formula & symmetry & theory & result \\
\hline
Sc2In4Ga5C3N7 & P1 & ML-DFT-r2SCAN & cohesive energy 4.65 eV/atom \\
ordered Rb0.875Na0.125LiTe & Pnma & ML-r2SCAN+rVV10 shifted to the HSE06 gap & 589 nm refractive index 2.22 \\